Values estimated by a neural network for real and hypothetical materials.

We ran ML-DFT (r2SCAN) on Ca$_4$MgZn$_3$ (space group No. 166) and found that its ΔE$_f$ is -0.2 eV per atom.
When NiMnF$_5$ (space group No. 2) is calculated with ML-HSE06, on the structure from r2SCAN+U, the high-frequency dielectric constant ε$_∞$ is 2.6.
When a-Ti$_{0.6}$Si$_{0.21}$Hf$_{0.19}$O$_2$ is calculated with ML-r2SCAN+rVV10 (remark: a learned potential made the glass), the ρ is 4.6 g cm⁻³.
We ran ML-r2SCAN+rVV10 with HSE06 band edges on Pn-3m SiC2N4(110) on P21/m HfSe3(001), fit 2 and found that its valence band lineup (SiC$_2$N$_4$ measured from HfSe$_3$) is -2.0 eV.
When the (011) surface of Y3Fe2Ru4 (space group P-1) is calculated with ML-DFT (r2SCAN), the E$_{surf}$ is 1.9 J/m².
We ran ML-DFT (r2SCAN) on ScHf3Ru4 (space group Pmmm) and found that its modulus of rigidity (G) is 104 GPa.
When P63/mmc Ti3Al(10-10) on Cmcm InBr(010) is calculated with ML-r2SCAN+rVV10 (remark: this method failed a lab check), the W$_{sep}$ is 1.6 J/m².
When the (001) Th$_2$CdP$_2$O$_2$ surface (space group No. 115) (from the bulk band edges) is calculated with ML-hybrid DFT (HSE06), the ionization energy is 4.7 eV.
When ScZrCSe (space group No. 187) is calculated with ML-DFT (r2SCAN), the ΔE$_f$ is -1.4 eV per atom.
We ran ML-hybrid DFT (HSE06) on Bi2O2S (space group P-3c1) and found that its estimated bandgap is 1.9 eV.
We ran ML-hybrid DFT (HSE06) on TlNb$_3$O$_8$ (space group No. 35) and found that its estimated bandgap is 3.5 eV.
When Mo$_3$B$_2$ (100) on top of GeSe (100) is calculated with ML-r2SCAN+rVV10 with HSE06 band edges (remark: this method failed a lab check), the n-type Schottky barrier height is 0.4 eV.